{"compound": "ErCuS(10-12) slab", "space_group": "P6₃mc", "method": "ML-DFT (r2SCAN)", "surface formation energy [J m⁻²]": 0.93}
{"compound": "a-N₁₀W₉₀", "method": "ML-DFT (r2SCAN)", "remark": "a learned potential made the glass", "E_form [eV/atom]": 0.31}
{"compound": "Cu₃HfSe₄", "space_group": "P-43m", "system": "V_Se× center, Se-rich", "method": "ML-DFT (r2SCAN)", "defect formation energy [eV]": 2.28}
{"compound": "SrBi₂O₄", "space_group": "C2/c", "system": "V_Bi center, in the growth that favours it most", "method": "ML-r2SCAN with HSE06 band edges", "remark": "further charges may be stable", "formation energy ΔE_f with the Fermi level at the center of the bandgap [eV]": 2.97}
{"compound": "amorphous Al78Ta16Zr6 oxide", "method": "ML-r2SCAN+rVV10", "remark": "a learned potential made the glass", "E_form [eV/atom]": -3.21}
{"compound": "Na₂MnS₃", "space_group": "C2/m", "system": "Hᵢ center", "method": "an ML model of the study of a defect (r2SCAN, against HSE06's band edges)", "remark": "further charges may be stable", "mid-gap defect formation energy in the most favourable chemical-potential limit [eV]": 0.79}
{"compound": "AlAsSb (Sb content 43.75%)/Al₀.₅Ga₀.₅As₀.₇₅Sb₀.₂₅ interface, strained to GaP₀.₃₇₅Sb₀.₆₂₅ (110)", "method": "ML-HSE06 + SOC", "remark": "this method failed a lab check", "barrier height for holes going from AlAs₀.₅₆₂₅Sb₀.₄₃₇₅ to Al₀.₅Ga₀.₅As₀.₇₅Sb₀.₂₅ [eV]": -0.12}
{"compound": "Fe(110) on TiB(101) (FeB structure)", "method": "ML-r2SCAN+rVV10", "remark": "this method failed a lab check", "ideal work of separation (W_sep) [J m⁻²]": 4.34}